Q: What does ML-r²SCAN+rVV10 give for NiSi2(110)/1L SnS?
A: The unrelaxed work of separation W_sep is 0.6 J m-2.

Q: What does ML-r²SCAN+rVV10 give for monolayer ZrS2 on Re(10-10)?
A: The unrelaxed work of separation W_sep is 2.7 J m-2.

Q: What does ML-r²SCAN+rVV10 give for Pd(100)/1L BiOI?
A: The unrelaxed work of separation W_sep is 1.1 J m-2.

Q: What does ML-r²SCAN+rVV10 give for TiSe2/1L ZrS2?
A: The unrelaxed work of separation W_sep is 0.3 J m-2.